Rough figures, taken from calculations and perturbed at random

Crystal; Space group; Case; Theory; Remark; Result
polar orthorhombic HfO2; -; substitutional fluorine on the oxygen sublattice next to a vacancy on the hafnium site; approximate HSE06; "F_O–v_Hf can rearrange into a lower defect; v_Hf(-4) may not be converged; v_Hf can rearrange into a lower defect"; fixed-charge binding energy for F_O(+1) + v_Hf(-4) → F_O–v_Hf(-3) 1.61 eV
wurtzite GaN; -; Ge_Ga-V_N pair; approximate HSE06; -; neutral binding energy 0.8 eV
4H-SiC; P63mc; extra, interstitial F atom beside O on the C site; approximate HSE06; -; complex binding energy for total charge +1 2.88 eV
HfZrO4; Pc; titanium in place of one hafnium atom beside substitutional aluminum on the hafnium sublattice, an ordered alloy; approximate HSE06; Al_Hf–Ti_Hf can rearrange into a lower defect; ε(0/-1) measured down from the conduction band edge 4.64 eV
diamond cubic Si; -; interstitial N atom and a single Ge atom replacing Si side by side; approximate HSE06; -; binding energy of the complex formed via Ge_Si(0) + N_i(0) → Ge_Si–N_i(0) 0.16 eV
low quartz (SiO2); -; Ga atom occupying a Si site paired with substitutional Sn on the Si sublattice; approximate HSE06; the host may rearrange around Ga_Si–Sn_Si(+1); binding energy of the +1 complex -0.17 eV
α-Al2O3; -; substitutional Zn on the Al site adjacent to Zn on the Al sublattice; approximate HSE06; -; binding energy when E_F lies at the conduction band's bottom -0.63 eV
monoclinic ZrO2; P21/c; substitutional lanthanum on the zirconium sublattice paired with an oxygen vacancy; approximate HSE06; -; binding energy for all-neutral constituents 4.6 eV